Machine-learning estimates, not calculations

Within ML-estimated r²SCAN+rVV10, the La (111)/HfN (001) interface (remark: this method has passed no lab check, and failed one on pairs that react) is found to have a work of separation of 2.3 J/m².